a-N0.52K0.4H0.08 (2.640 g/cm3) | ML-r2SCAN (remark: a learned potential made the glass) | static relative permittivity 11.1